# Predictions of a model fitted to DFT for real and hypothetical materials (not first-principles results)

Calculations on Tl2CdSnCl6 (P1) with ML-r2SCAN+rVV10 yield a distance to the next conduction band of 0.55 eV. With ML-r2SCAN, we obtain for Ba4HfAs2O14 (Pm) a distance to the next conduction band of 0.23 eV. With ML-r2SCAN+rVV10, we obtain for As2H8C7S2O5 (Cmc2_1) a distance to the next conduction band of 0.01 eV. Calculations on Si12H10CaF3O3 (P-1) with ML-r2SCAN+rVV10 yield a distance to the next conduction band of 0.20 eV. Calculations on Rb2TaSF5 (I4mm) with ML-r2SCAN yield a distance to the next conduction band of 0.09 eV. Calculations on RbAg3SeS (C2/m) with ML-r2SCAN yield a distance to the next conduction band of 1.34 eV. With ML-r2SCAN, we obtain for Ca3SeO6 (R3) a distance to the next conduction band of 2.98 eV. Calculations on Nd3S3BrCl2 (P21/c) with ML-r2SCAN+rVV10 yield a distance to the next conduction band of 0.14 eV.